Estimates, from a fitted model

For each compound: ML-estimated band-gap energy [eV]; ML-estimated highest phonon frequency [cm⁻¹]; ML-estimated formation enthalpy [eV/atom]; ML-estimated volume per atom [Å³]
Al2ScLuO6 (P6_3cm, no. 185): 6.1 812 -3.72 10.65
La2MgO6: 4.2 791 -2.87 12.79
IrLiO2: 2.0 573 -1.28 9.85
SnNaCe3S7 (P6_3, no. 173): 2.1 366 -1.89 23.6
Ca2GeS2O2: 3.8 701 -2.27 19.10
Tb2B2Cl2O5: 6.1 1385 -3.16 14.48
Rb3Pr3P3.2Cl0.8S16: 3.0 608 -1.33 26.0
Hg0.99Zn0.01S: 1.6 328 -0.28 24.1
Sm0.05Ho0.95CoO3 (Pnma, no. 62): 1.5 685 -2.66 10.30
Ce0.5Pr0.5AsO4: 3.4 878 -2.66 13.64
Cu2ZnSn0.68Ge0.32S4 (I-4, no. 82): 1.6 370 -0.59 19.58
Sn0.85Ge0.15Se2: 1.6 283 -0.40 28.2
Mn0.82O1.1S0.9W0.18: 1.9 772 -1.47 16.10
KZn0.09W1.91O6 (Fd-3m, no. 227): 3.2 1030 -2.25 14.26
Bi9Tl6MgS21Cl5: 1.3 355 -0.53 25.4
ZrBaGe2O7: 5.2 907 -2.76 14.96
Sn0.8Ca0.2Se: 0.76 172 -0.75 26.9
Nb0.8Ta0.2O2: 0.39 800 -2.83 11.66
selenium(II) chloride: 2.7 375 -0.34 28.8
SnTl6Nd4Te16: 0.55 185 -0.75 33.3
Ba2NCl: 2.0 347 -1.63 27.5
AgGa5Ba4Se12: 2.1 292 -1.35 28.0
Cu0.16Mn0.84O: 2.3 489 -1.82 10.96
CoRbO2: 1.4 698 -1.47 16.26
MgZnGeSe4: 2.3 314 -0.81 24.7
Cd0.8In2.1Cu0.006Ag0.094Te4: 1.0 182 -0.42 34.4
Ni0.3782Zn0.0038Fe2.608O4: 2.0 675 -1.66 10.27
ZnHC5O4: 3.7 3018 -0.66 12.32
GaInZnTeS3: 2.6 351 -0.79 24.8
Mg0.4Zn0.6O: 4.2 608 -2.32 11.85
SnSr2Te2S2: 1.3 327 -1.39 30.6
GaN0.85O0.15: 3.2 737 -0.88 11.73